compound  space group  case  functional  remark  result
MgPd4Ni  Cmmm  -  ML-r²SCAN  -  plasma frequency 4.9 eV
junction between In0.625Ga0.375Sb and InP grown on In0.875Al0.125As(001)  -  -  ML-HSE06+SOC  this method failed a lab check  hole barrier from the first layer into the second 1.2 eV
BaCa2Sc2P2O11  Pnma  interstitial Ba  ML-r2SCAN with HSE06 band edges  further charges may be stable  transition level above valence band (+1/0) 5.1 eV
Li2NiCrRe2B6P12  P31m  -  ML-r²SCAN  -  mean lattice thermal conductivity with one isotope of each element at 300 K by the Boltzmann equation in r2SCAN 16 W/(m K)
TaMoN(001)/Sb2S3(101) Schottky contact  -  -  ML-r2SCAN+rVV10 with HSE06 band edges  this method failed a lab check  electron barrier 0.3 eV
intermetallic Sc21In3Ga7Co5  I4/mmm  -  ML-r²SCAN  -  predicted band gap 0.0 eV
Ti3Zn2N  P4132  -  ML-r²SCAN  -  bulk modulus 158 GPa
amorphous Ga2Ti2O7 in contact with MoSe2 monolayer  -  -  ML-r2SCAN with hybrid band edges  a learned potential made the glass; this method failed a lab check  electron barrier 0.5 eV
magnesium zinc sulfide Mg2ZnS3  Cc  nickel substitutional on zinc (Ni_{Zn})  an ML model of the study of a defect (r2SCAN, against HSE06's band edges)  further charges may be stable  defect's formation energy in mid-gap, under the growth that favours it 0.5 eV
intermetallic Y2Mg13Au4  C2/m  -  ML-r²SCAN  -  plasma frequency 4.2 eV
In2AlN3  Cmc21  Mg on In's site  ML-r2SCAN with HSE06 band edges  further charges may be stable  transition level above valence band (0/-1) 0.4 eV
junction between NaTaO3 and Ba0.5Sr0.5TiO3 grown on LaScO3(001)  -  -  an ML model of a dielectric-dependent hybrid+SOC  this method failed a lab check  electron barrier from the first layer into the second -0.4 eV